Surrogate-model predictions

{"formula": "bixbyite indium oxide", "sg": "Ia-3", "case": "pair made of Cd on the In site and Ge on the In site (Cd_In–Ge_In)", "xc": "estimated HSE06", "pairing energy (positive = bound) for Fermi energy at the conduction band edge [eV]": 0.51}
{"formula": "BN", "sg": "F-43m", "case": "Al on B's site next to S on N's site", "xc": "ML-predicted HSE06", "pairing energy (positive = bound) for Al_B[0] + S_N[+] + 2 e⁻ → (Al_B-S_N)[-] [eV]": -0.63}
{"formula": "wurtzite gallium nitride", "case": "pair made of a missing N atom and an interstitial Ni atom (v_N–Ni_i)", "xc": "ML-predicted HSE06", "pairing energy (positive = bound) for v_N[-] + Ni_i[0] → (v_N-Ni_i)[-] [eV]": 1.69}
{"formula": "tetragonal strontium titanate", "case": "pair made of Cl on the O site and Re on the Sr site (Cl_O–Re_Sr)", "xc": "ML-predicted HSE06", "pairing energy (positive = bound) for Cl_O[+] + Re_Sr[0] → (Cl_O-Re_Sr)[+] [eV]": 0.23}
{"formula": "sapphire (alumina)", "case": "pair made of Cd on the Al site and Te on the O site (Cd_Al–Te_O)", "xc": "estimated HSE06", "pairing energy (positive = bound) for Fermi energy at mid-gap [eV]": 0.3}
{"formula": "zincblende silicon carbide", "case": "pair made of As on the Si site and N on the Si site (As_Si–N_Si)", "xc": "estimated HSE06", "pairing energy (positive = bound) for As_Si[+] + N_Si[0] + e⁻ → (As_Si-N_Si)[0] [eV]": 0.48}
{"formula": "zircon-type ZrSiO4", "case": "pair made of Mg on the Si site and an interstitial N atom (Mg_Si–N_i)", "xc": "ML-predicted HSE06", "pairing energy (positive = bound) for Mg_Si[2-] + N_i[+] → (Mg_Si-N_i)[-] [eV]": 1.69}
{"formula": "ordered Hf0.5Zr0.5O2", "sg": "Pc", "case": "pair made of As on the O site and Ta on the Hf site (As_O–Ta_Hf), ordered arrangement of the alloy atoms", "xc": "ML-HSE06", "pairing energy (positive = bound) for As_O[+] + Ta_Hf[+] → (As_O-Ta_Hf)[2+] [eV]": 0.29}